Learned estimates of DFT results (not first-principles results):

Within ML-r2SCAN with HSE06 band edges, Mg2La on 6H-SiC(0001) (remark: this method failed a lab check) is found to have an electron barrier of 0.93 eV.
Within ML-HSE06+SOC, In0.3125Ga0.6875Sb/Al0.8125Ga0.1875As0.1875Sb0.8125 on AlSb(001) (remark: this method failed a lab check) is found to have an electron barrier from the first layer into the second of 0.52 eV.
Within ML-r2SCAN+rVV10, the monoclinic Al3SbSe3(111) surface in Pm, #6 is found to have a surface energy of 0.58 J/m2.
FeSc3O6 in P1 (at 300 K) was studied in ML-r2SCAN+U, where its isotopically pure lattice thermal conductivity equals 9.8 W/(m K).
Within ML-r²SCAN, the (0001) surface of Fe2Co3Ge in P-3m1 is found to have a surface energy of 2.26 J/m2.
Within ML-r2SCAN+U and PBEsol+U, orthorhombic VSbO5 in Pnma, #62 is found to have a static permittivity of 11.2.
a solid solution of magnesium in molybdenum at a temperature of 850 K was studied in ML-r²SCAN, where its free energy of segregation to grain boundaries equals -0.49 eV.
Within ML-HSE, CuNi4S8 in F-43m is found to have an estimated band gap of 0.00 eV.
orthorhombic Rb3(CO3)2 in Pnnm, #58 was studied in ML-r²SCAN, where its energy of formation equals -1.71 eV/atom.
rhombohedral rubidium iridium fluoride RbIrF6 in R-3, #148 was studied in ML-r2SCAN and HSE06, where its static permittivity equals 5.12.
Within ML-r²SCAN, monoclinic Ni-Ir-Pt compound Ni3Ir2Pt2 in C2/m, #12 is found to have a shear modulus of 115 GPa.
Within ML-r²SCAN, rhombohedral SrBi14Se14O9 in R-3c, #167 is found to have an estimated band gap of 0.60 eV.
tetragonal Ni4GePt4 in I4/mmm, #139 was studied in ML-r2SCAN, from the Fermi surface, where its mean plasma frequency equals 5.04 eV.
amorphous Cr67W33 at 2.271 g/cm³ was studied in ML-r2SCAN+rVV10 (remark: a learned potential made the glass), where its Young's modulus equals 187 GPa.
The (20-1) surface of TiGe2F8 in C2/m was studied in ML-r²SCAN, where its ionization energy equals 7.89 eV.
Within an ML model of a dielectric-dependent hybrid+SOC, Ba0.5Pb0.5Hf0.75Ti0.25O3/KTaO3 on NaSbO3(001) (remark: this method failed a lab check) is found to have a hole barrier from the first layer into the second of 1.17 eV.
Within ML-r²SCAN, BaLa2Ga6 in P6/mmm is found to have a shear modulus of 46.5 GPa.
the triclinic mercury tantalum oxide Hg2TaO3(012) surface in P-1, #2 was studied in ML-r²SCAN, where its ionization energy equals 6.16 eV.
a-Al0.53Si0.27Sr0.2O1.214N0.214 was studied in ML-r²SCAN (remark: a learned potential made the glass), where its formation energy equals -2.82 eV/atom.
Cu on Mg's site in Mg3ZnO4 in P4/mmm was studied in ML-DD-RSH-CAM (remark: further charges may be stable), where its transition level above valence band (+1/0) equals 2.03 eV.
the BaxPb1−xSnO3 (x = 0.5)/PbZrxSn1−xO3 (x = 0.75) heterojunction on LaScO3(001) was studied in an ML model of a dielectric-dependent hybrid+SOC (remark: this method failed a lab check), where its hole barrier from the first layer into the second equals -0.70 eV.
Within ML-r²SCAN, tetragonal magnesium gallium sulfide MgGa2S4 in P-42m, #111 (at T = 300 K) is found to have an isotopically pure lattice thermal conductivity of 15.5 W/(m K).
monoclinic terbium molybdenum selenide Tb5MoSe5 in C2/m, #12 was studied in ML-r²SCAN, where its phonon-limited resistivity at 300 K equals 80 μΩ cm.
single-layer WSi2N4 on an Ag (111) electrode was studied in ML-r2SCAN+rVV10, where its unrelaxed work of separation equals 0.45 J/m².
Within ML-r2SCAN+rVV10, trigonal Cs12Al2In7As11P2 in P-3m1, #164 is found to have an energy of formation of -0.64 eV/atom.
Within ML-r²SCAN, cubic cesium zirconium tungsten oxide Cs2ZrW3O12 in P4_332, #212 is found to have an energy of formation of -2.64 eV/atom.
orthorhombic SrOS3 in Pnma, #62 was studied in ML-GGA-PBEsol, where its bulk modulus equals 37.3 GPa.
A dilute Ir solute in Cu in Fm-3m was studied in ML-r²SCAN, where its heat of solution from its element equals 0.34 eV.
Within ML-r²SCAN, a TaRu/O-terminated diamond (001) Schottky contact is found to have an interface energy of -3.49 J/m².
Within ML-HSE, orthorhombic dysprosium titanium oxide Dy2TiO5 in Cmce, #64 (remark: 4f levels left out) is found to have an estimated band gap of 4.96 eV.
monoclinic ZnIn2TeSe3 in P2/m, #10 was studied in ML-r2SCAN+rVV10, where its mean electron mass equals 0.150 m_e.
rhombohedral BaLi2Y6Sn5Te4Se12 in R-3m, #166 was studied in ML-r2SCAN+rVV10, where its mean electron mass equals 0.46 m_e.